Estimates for ideal, clean interfaces

{"formula": "I4/mmm Hf3Te2(001) grown on I4/mmm Y2BiO2(001)", "xc": "surrogate r2SCAN+rVV10", "work of separation [J/m^2]": 1.9}